Estimates from a network trained on simulations for possibly hypothetical materials

1. In(001) contact to WSi2N4 monolayer: ML-r2SCAN+rVV10 with HSE06 band edges (remark: this method failed a lab check) electron barrier height 0.88 eV
2. bilayer Nb2NiS6: ML-r2SCAN+rVV10 (remark: this method failed a lab check) work of separation W_sep 0.340 J m-2
3. potassium hexabromohafnate [C2/c, monoclinic]: ML-HSE predicted band gap Eg 4.21 eV
4. CsKZnSe2 [I-4m2]: ML-r2SCAN+rVV10 effective mass of electrons 0.244 m_0
5. Br(Ge2H5)2(SO4)2 [P-1, triclinic]: ML-HSE predicted band gap Eg 4.41 eV
6. Hf2PdPt9 [P4/mmm, tetragonal]: ML-r²SCAN (remark: without LO-TO splitting) top zone-centre optical mode 206 1/cm
7. NiGa2O4 [Imma], Ga and Ni on each other's sites, charge: 0: ML-r²SCAN swap energy ΔE_swap for two nearby atoms 0.14 eV
8. amorphous Zr58Zn22Fe20 oxynitride with 42% N: ML-r2SCAN with HSE06's shift (remark: a learned potential made the glass; this method failed a lab check) predicted Tauc bandgap Eg 3.04 eV
9. Ca2Cu6P5 [I4/mmm], (105) surface: ML-GGA-PBEsol surface energy σ 0.79 J m-2
10. BaCa2Mn4Cd2As4 [I4/mmm, tetragonal]: ML-r²SCAN modulus of rigidity 27.7 GPa
11. AlMoO4 [P2_1/c, monoclinic], aluminum–molybdenum anti-site defect pair, charge: 0: ML-r²SCAN swap energy ΔE_swap for two nearby atoms 0.96 eV
12. AuCo on amorphous ZrO2 with 4.5 O/nm² between them: ML-r²SCAN (remark: a learned potential made the glass) work of separation with slabs frozen at the interface geometry 2.36 J m-2
13. Ga2O3(100) (C2/m) with a Mg(0001) (P6_3/mmc) overlayer: ML-r2SCAN+rVV10 with HSE06 band edges (remark: this method failed a lab check) electron barrier height -0.07 eV
14. ZnAlSbS [R3m], (11-20) surface: ML-r2SCAN+rVV10 surface energy σ 0.55 J m-2
15. BaPdO2 [Pnma, orthorhombic]: ML-r²SCAN predicted band gap Eg 1.53 eV
16. Zr9O2 [I4_1/amd, tetragonal], (001) facet: ML-r²SCAN surface energy σ 1.88 J m-2
17. Hf [P63/mmc], dilute Al solute: ML-r²SCAN heat of solution ΔH_sol from the pure element -0.63 eV
18. Ag2BeSiTe4 [I-4]: ML-r²SCAN (remark: without LO-TO splitting) top zone-centre optical mode 440 1/cm
19. Rh(100) contact to Sb2Te3 monolayer: ML-r2SCAN+rVV10 unrelaxed interfacial cleavage energy 3.07 J m-2
20. Se(10-10) (P3_121)/Ag3AsS3(11-20) (R3c) interface: ML-r2SCAN+rVV10 with HSE06 band edges VBM of Se relative to Ag3AsS3 -0.49 eV
21. C16H15NO5 [P21]: ML-r2SCAN+rVV10 effective mass of electrons 9.2 m_0
22. Zn0.9375Cd0.0625S0.1875Se0.8125/In0.25Al0.75As0.75P0.25 on GaAs(001): ML-HSE06 + SOC (remark: this method failed a lab check) CBM of In0.25Al0.75As0.75P0.25 relative to Zn0.9375Cd0.0625S0.1875Se0.8125 0.18 eV
23. GaSc3P4 [P-43m], Zr on Sc's site, in the growth that favours it most: ML-r2SCAN with HSE06 band edges (remark: further charges may be stable) formation energy ΔEf with the Fermi level at the center of the bandgap 0.39 eV
24. Zr(0001)/Li2O(111) (antifluorite structure): ML-r2SCAN+rVV10 (remark: this method failed a lab check) W_sep 0.82 J m-2